ML estimates for real and hypothetical materials (not calculations).

ML-r2SCAN run on monoclinic Ge4Si5O18 in C2, #5 finished: predicted band-gap energy = 5.2 eV
ML-r2SCAN run on monoclinic In2NiCrBi2 in Pm, #6 finished: predicted band-gap energy = 0.0 eV
ML-r2SCAN+rVV10 run on monoclinic Tl2K2PaIn4 in C2/m, #12 finished: predicted band-gap energy = 0.0 eV
ML-r2SCAN run on monoclinic Y2Ga3Si2 in C2/m, #12 finished: predicted band-gap energy = 0.0 eV
ML-r2SCAN run on Mg3AuNi8 in P3m1 finished: predicted band-gap energy = 0.0 eV
ML-r2SCAN+rVV10 run on triclinic TiMoO4F2 in P1, #1 finished: predicted band-gap energy = 2.6 eV
ML-r2SCAN run on orthorhombic YAuF6 in Cmme, #67 finished: predicted band-gap energy = 2.7 eV
ML-r2SCAN run on tetragonal ZrRh4Zn2Si in P4/mmm, #123 finished: predicted band-gap energy = 0.0 eV